Ba3PtZrS6 (space group Cc) was studied in ML-HSE, where its predicted band gap Eg equals 2.35 eV.